Machine-learning estimates, not calculations

## diamond cubic Si, pair made of a substitutional Mn atom and a vanadium interstitial defect
estimated HSE06 hybrid DFT results
binding energy (Mn$_{Si}^{×}$ + vanadium$_{i}^{×}$ ⇌ (Mn$_{Si}$-vanadium$_{i}$)$^{×}$, energy released on pairing): 1.37 eV

## cubic BN, As on N's site next to interstitial H
ML-predicted HSE06 results
neutral complex dissociation energy: 0.15 eV

## bixbyite In2O3, Al_In-H_i pair
ML-HSE06 results
binding energy evaluated at mid-gap: 0.23 eV

## gallium nitride, pair made of a gallium interstitial and an interstitial vanadium atom
ML-HSE06 results
binding energy (positive if they attract) (Fermi level at mid-gap): -0.49 eV

## beta-Ga2O3, Cr_i-H_i complex
ML-estimated HSE06 results
remark: shallow levels aren't counted
transition level above valence band (+2/+1): 3.18 eV

## monoclinic ZrO2, Sr at a Zr site beside P in place of one Zr atom
ML-HSE06 results
remark: shallow levels aren't counted
-1/-3 level below the conduction band minimum: 0.64 eV

## α-Al2O3, W atom occupying an Al site paired with Zn on the Al site
estimated HSE06 results
remark: shallow levels aren't counted
+1/0 thermodynamic level (from VBM): 3.89 eV

## polar orthorhombic HfO2, As_O substitutional defect as a nearest neighbour of one W atom in place of a host Hf atom
ML-HSE06 results
binding energy (positive if they attract) (As_O(+3) + W_Hf(+2) → As_O–W_Hf(+5)): -0.3 eV

## 4H-SiC, N_C-Te_Si complex
surrogate HSE06 results
remark: shallow levels aren't counted
transition level for +3/+2 relative to the VBM: 0.92 eV

## TiO2 (space group P42/mnm), 0 state of the interstitial Ru atom, rutile
ML-r2SCAN results
migration barrier: 1.29 eV